Estimates for ideal, clean interfaces

cubic CdSe(110) covered by trigonal GeO₂(101̄1) was studied in ML-predicted r²SCAN+rVV10, where its work of separation equals 0.76 J/m². Ni₃Si(111) covered by TaN(112̄0) [P6̄m2] was studied in ML-predicted r²SCAN+rVV10, where its work of separation equals 3.87 J/m². Within ML-predicted r²SCAN+rVV10, Pm-3m RuAl(110) on Pm-3m BaSnO3(100) (remark: this method failed a lab check: work of separation) is found to have a work of separation of 2.09 J/m². Within ML-predicted r²SCAN+rVV10, Ir(001) in contact with HfC(110) (rock salt structure) (remark: this method has passed no lab check, and failed one on pairs that react) is found to have a work of separation of 5.51 J/m².